Wherever a method is named below, the value is a machine-learned estimate of what it would give, not a calculation or measurement. Some random noise has been added.

With ML-HSE06 hybrid DFT, the pairing energy (neutral pair from neutral constituents, positive if bound) for a Mn–Cr defect pair (Mn_i–Cr_i) in CuAu-I ordered GaInAs2 (P-4m2, alloy with ordered site occupancy) is 2.6 eV.
Note on the Br–Au complex (Br$_{\mathrm{O}}$–Au$_{\mathrm{i}}$) in α-tin(II) oxide: E$_b$ for neutral pair from neutral constituents (> 0 is attractive) with ML-HSE06 hybrid DFT is about 0.2 eV.
The pairing energy (neutral defects, positive if bound) obtained with ML-HSE06 hybrid DFT for Zn on Ge's site next to interstitial Sc in zinc-blende SiGe (F-43m, an ordered alloy) is 2.2 eV.
Entry for the hydrogen–nitrogen complex (HO–NO) in tetragonal TiSrO₃ (#140): ML-HSE06 hybrid DFT association energy (isolated defects minus complex) for neutral pair from neutral constituents = 0.9 eV.
The table lists the ML-HSE06 hybrid DFT binding energy (positive if they attract) (between neutral defects) for Bi on O's site next to P on Si's site in HfSiO4 (I41/amd) as 3.0 eV.
For the Li interstitial at the interface of Si(110) with an overlayer of Ti (hcp) (remark: an idealized interface), we find the ML-r2SCAN meta-GGA dopant segregation energy to be -0.4 eV.
For the binding energy (energy released when two neutral defects form a neutral pair) of ML WS2 with one Zn atom adsorbed on the sheet sitting right next to an added Sc atom on top of the layer, ML-HSE06 hybrid DFT yields 1.9 eV.
With the ML-HSE06 hybrid DFT functional, the binding energy (energy released on pairing) for neutral pair from neutral constituents for a pair made of an interstitial S atom and a Br dopant on a Si site (S_i–Br_Si) in zinc-blende SiGe (an ordered alloy) works out to about 2.5 eV.
